| compound | symmetry | functional | strongest infrared line's intensity [km/mol] |
|---|---|---|---|
| As2 Ba1 Hf1 O8 | No. 12 | ML-r2SCAN meta-GGA | 2197 |